Machine-learning estimates, not calculations

At the estimated HSE level, Mn(i)–Be(Si) in 4H-CSi shows a binding energy E_b (Be(Si)^-2 + Mn(i)^+1 → (Be(Si)-Mn(i))^-1, isolated defects minus complex) of 2.4 eV.
According to surrogate HSE, a complex of the vanadium interstitial and carbon at a substitutional site in Si has a binding energy E_b (C(Si)^0 + vanadium(i)^+1 → (C(Si)-vanadium(i))^+1, isolated defects minus complex) of 0.08 eV.
According to estimated HSE, N(Ga)–Ag(Ga) in GaN has a binding energy E_b (Ag(Ga)^0 + N(Ga)^+2 → (Ag(Ga)-N(Ga))^+2, isolated defects minus complex) of 1.17 eV.
According to ML-estimated HSE, Fe(i)–Ga(B) in h-BN has a binding energy E_b (E_F at midgap, isolated defects minus complex) of 0.51 eV.
According to ML-predicted HSE, Nb(Ge)–Hf(Ge) in alpha-quartz GeO2 (space group P3121, No. 152) has a binding energy E_b (Hf(Ge)^0 + Nb(Ge)^+1 → (Hf(Ge)-Nb(Ge))^+1, isolated defects minus complex) of 0.2 eV.
At the estimated HSE level, K(i)–Va(O) in alpha-quartz O2Si (space group P3221, No. 154) shows a binding energy E_b (Va(O)^0 + K(i)^+1 → (Va(O)-K(i))^+1, isolated defects minus complex) of 0.15 eV.
According to ML-predicted HSE, Be on Zr's site next to a vacancy of Zr in monoclinic ZrO2 (space group P21/c) has a binding energy E_b (Be(Zr)^0 + Va(Zr)^0 → (Be(Zr)-Va(Zr))^0, isolated defects minus complex) of 1.47 eV.
According to ML-estimated HSE, Co(i)–Ti(Y) in cubic O3Y2 (space group Ia-3, No. 206) has a binding energy E_b (Ti(Y)^0 + Co(i)^+1 → (Ti(Y)-Co(i))^+1, isolated defects minus complex) of 0.55 eV.
According to ML-HSE, Va(Ga)–Ca(Ga) in monoclinic Ga2O3 has a binding energy E_b (Ca(Ga)^-1 + Va(Ga)^-1 → (Ca(Ga)-Va(Ga))^-2, isolated defects minus complex) of 0.02 eV.
According to estimated HSE, Y(Ca)–C(Ca) in alpha-CaF2 has a binding energy E_b (neutral pair from neutral constituents, isolated defects minus complex) of 2.71 eV.
At the ML-HSE level, Sn(Zn)–N(Se) in SeZn shows a binding energy E_b (neutral pair from neutral constituents, isolated defects minus complex) of 2.37 eV.
At the ML-HSE level, H(i)–P(Al) in alpha-Al2O3 shows a binding energy E_b (P(Al)^+2 + H(i)^+1 → (P(Al)-H(i))^+3, isolated defects minus complex) of -0.55 eV.
At the ML-predicted HSE level, Mo(Hf)–Ge(Hf) in zircon-type HfO4Si shows a binding energy E_b (Ge(Hf)^0 + Mo(Hf)^+1 → (Ge(Hf)-Mo(Hf))^+1, isolated defects minus complex) of 0.05 eV.
According to ML-HSE, Li(i)–Be(Mg) in MgO has a binding energy E_b (neutral pair from neutral constituents, isolated defects minus complex) of 1.43 eV.
At the ML-HSE level, Cu(i)–Pd(Ge) in Ge shows a binding energy E_b (Pd(Ge)^0 + Cu(i)^+1 → (Pd(Ge)-Cu(i))^+1, isolated defects minus complex) of 0.41 eV.
According to ML-estimated HSE, Cr(i)–In(Hf) in monoclinic HfO2 (space group P21/c, No. 14) has a binding energy E_b (E_F at the CBM, isolated defects minus complex) of 0.07 eV.
According to surrogate HSE, Sn on Cd's site next to Ta on Cd's site in zinc-blende CdTe (space group F-43m) has a binding energy E_b (Sn(Cd)^0 + Ta(Cd)^+1 → (Sn(Cd)-Ta(Cd))^+1, isolated defects minus complex) of 0.18 eV.
According to ML-HSE, As on N's site next to interstitial Na in wurtzite AlN (space group P63mc) has a binding energy E_b (neutral pair from neutral constituents, isolated defects minus complex) of 0.22 eV.
According to ML-HSE, Cr(i)–Ba(Ga) in GaSb has a binding energy E_b (Ba(Ga)^-1 + Cr(i)^+1 → (Ba(Ga)-Cr(i))^0, isolated defects minus complex) of 0.39 eV.
At the estimated HSE level, Te on O's site next to Zn on Sn's site in rutile SnO2 (space group P42/mnm) shows a binding energy E_b (Te(O)^0 + Zn(Sn)^-1 → (Te(O)-Zn(Sn))^-1, isolated defects minus complex) of 1.97 eV.
According to estimated HSE, W(Hf)–Ge(Hf) in monoclinic ordered Hf0.5Zr0.5O2 (space group Pc, No. 7) (an ordered alloy) has a binding energy E_b (neutral pair from neutral constituents, isolated defects minus complex) of 0.1 eV.
At the ML-predicted HSE level, F(i)–Lu(In) in monoclinic GaInO4Zn (space group P2/m, No. 10) (an ordered alloy) shows a binding energy E_b (E_F at the CBM, isolated defects minus complex) of 0.41 eV.
According to estimated HSE, O(N)–F(N) in sinoite (N2OSi2) has a binding energy E_b (F(N)^0 + O(N)^-1 → (F(N)-O(N))^-1, isolated defects minus complex) of 1.53 eV.
According to estimated HSE, S(As)–F(As) in CuAu-I ordered In0.5Ga0.5As (an ordered alloy) has a binding energy E_b (F(As)^+2 + S(As)^+1 → (F(As)-S(As))^+3, isolated defects minus complex) of -0.33 eV.
At the ML-predicted HSE level, Fe on Ga's site next to Ge on Ga's site in zinc-blende GaAs (space group F-43m) shows a binding energy E_b (neutral pair from neutral constituents, isolated defects minus complex) of 1.17 eV.
At the ML-HSE level, N(i)–Sn(Si) in zinc-blende Si0.5Ge0.5 (an ordered alloy) shows a binding energy E_b (E_F at the VBM, isolated defects minus complex) of 0.13 eV.
According to ML-estimated HSE, Va(O)–Cl(O) in c-In2O3 has a binding energy E_b (Cl(O)^+1 + Va(O)^+1 + e⁻ → (Cl(O)-Va(O))^+1, isolated defects minus complex) of -0.05 eV.
According to ML-HSE, Zn(i)–C(Zn) in OZn has a binding energy E_b (C(Zn)^+2 + Zn(i)^+2 → (C(Zn)-Zn(i))^+4, isolated defects minus complex) of -0.75 eV.
According to ML-HSE, Mo(i)–Li(i) in 2H-MoS2 (space group P63/mmc, No. 194) has a binding energy E_b (Li(i)^+1 + Mo(i)^0 + e⁻ → (Li(i)-Mo(i))^0, isolated defects minus complex) of 0.26 eV.
According to ML-HSE, In(C)–Cd(C) in cubic C (space group Fd-3m, No. 227) has a binding energy E_b (Cd(C)^+1 + In(C)^+1 → (Cd(C)-In(C))^+2, isolated defects minus complex) of 5.17 eV.